Surrogate-model predictions for real and hypothetical materials (not first-principles results):

[ML-HSE06] Cd3AsIBr2 (No. 6): electronic part of the relative permittivity (εel) = 4.79
[ML-r²SCAN+rVV10] CsCdInBr6(2-1-12) slab (No. 149): surface formation energy = 0.19 J/m^2
[ML-r2SCAN] YTaO4 (No. 88) (remark: without LO-TO splitting): maximum zone-center phonon frequency (no LO-TO splitting) = 814 1/cm
[an ML model of a learned potential] amorphous silicon scandium titanium tantalum oxynitride (Sc/(Si+Sc+Ti+Ta) = 0.14, Ti/(Si+Sc+Ti+Ta) = 0.09, Ta/(Si+Sc+Ti+Ta) = 0.03, N/(N+O) = 0.37): mass density = 3.04 g/cm3
[ML-r²SCAN+rVV10 with HSE06 band edges] Ba(110) on GaN(10−10) (wurtzite structure): Schottky barrier height for electrons = 0.98 eV
[ML-r2SCAN] Mn6AlGe (No. 47), Mn–Ge antisite pair, charge: 0: energy cost of swapping two nearby atoms = 0.66 eV
[ML-r²SCAN+rVV10] bilayer of Ni3Cl8 (remark: this method failed a lab check): separation work = 0.237 J/m^2
[ML-r2SCAN] GaAg/SiO2 interface (remark: a learned potential made the glass; this method failed a lab check): effective work function = 4.08 eV
[ML-r2SCAN] Hf2Ti4MnCo2Se12 (No. 8): plasma energy = 0.97 eV
[ML-HSE06] MgGa4Sb4Te (No. 160), Si_Mg (remark: further charges may be stable): (+1/0) CTL above the VBM = 0.80 eV
[ML-r²SCAN+rVV10] BiScSe3 (No. 160), temperature: 300: average LTC at 300 K excluding isotope scattering, from r2SCAN Boltzmann transport calculations = 3.23 W/m-K
[ML-r²SCAN+rVV10] Pb(110)–ML ZrNCl interface: work of separation without relaxation = 0.31 J/m^2
[ML-r2SCAN] film of PtSb on InAs(110): interfacial energy = 0.51 J/m^2
[ML-r2SCAN] Sr15PoS14 (No. 71), V_S^{0}, S-rich chemical potentials: defect formation energy = 5.35 eV
[ML-r²SCAN and r²SCAN+rVV10] HfSnSe4 (No. 44): εs = 19.2
[ML-r2SCAN] HoMnB4 (No. 55): rigidity modulus = 201 GPa
[ML-r²SCAN+rVV10] Hg(TaO3)Cl (No. 62) (remark: without LO-TO splitting): maximum zone-center phonon frequency (no LO-TO splitting) = 930 1/cm
[ML-r²SCAN+rVV10 with HSE06 band edges] monolayer α-In2Se3 (octahedral In down) on Nb(110) (remark: this method failed a lab check): Schottky barrier height for electrons = 0.37 eV
[ML-r²SCAN+rVV10] NdSe(100)/Au(110), fit 4 (remark: this method failed a lab check): interface separation energy = 2.02 J/m^2
[ML-r2SCAN] MnPt2Cu(103) slab (No. 123): surface formation energy = 1.93 J/m^2
[ML-HSE06] TiTePd2Pb2Se2 (P213): estimated band gap = 0.25 eV
[ML-r2SCAN] Mg (I4/mmm), dilute Se solute: enthalpy of dissolution of the solute from its elemental form = -0.95 eV
[ML-r²SCAN+rVV10] Ca-terminated CaTiO3(010)/Pb(111) interface (remark: this method failed a lab check): work of interfacial separation per unit area = 0.52 J/m^2
[ML-r2SCAN] LaMnB4 (No. 55): K0 = 160 GPa